These calculated values have been blurred a little, so none is exact.

What does approximate HSE06 give for the metastable (2+/+) charge transition level above the VBM of a germanium atom occupying an aluminum lattice site next to a carbon atom occupying an oxygen lattice site (Ge_Al–C_O) in sapphire (Al2O3)? about 2.2 eV.
For the P-doped a-Ti0.50Si0.50/Si contact (sample 1, dopant on Si site 9 in the film, coordination 6 Ti + 3 Si), approximate HSE06+SOC gives the segregation energy with respect to a bulk site as -1.24 eV.
The predicted VBO (SrH2 relative to As2Te3) for SrH2 (100)/As2Te3 (001), using approximate r2SCAN+rVV10 with HSE06 band edges, is -1.4 eV.
If you need the ΔE_seg per defect for a Σ5(310) rhodium grain boundary with boron occupying interstitial position 1, approximate LDA (VASP, on a learned potential's structure, mesh ang: 32) gives about -1.2 eV.
